Learned estimates of DFT results for real and hypothetical materials.

Sr₂Pt₄AuGe₃ (P4̄m2) / ML-r2SCAN meta-GGA / ħω_p: 4.55 eV
Zr3VTa3N8 (R-3m) / ML-r2SCAN meta-GGA / ħω_p: 4.11 eV
Ba₃Mg₆Sc₂Zn₃ (Pmmm) / ML-r2SCAN meta-GGA / ħω_p: 2.77 eV
SrFeRe3Ir (P-31m) / ML-r2SCAN meta-GGA / ħω_p: 2.92 eV
BaZn₁₁ (R3̄m) / ML-r2SCAN meta-GGA / ħω_p: 4.15 eV
Ag₅Zn₄Sn (P4/mmm) / ML-r2SCAN meta-GGA / ħω_p: 7.53 eV
Mn₂V₃C₄ (C2/m) / ML-r2SCAN meta-GGA / ħω_p: 2.59 eV
Sc₂GaTe₃ (P3̄m1) / ML-r2SCAN+rVV10 / ħω_p: 2.05 eV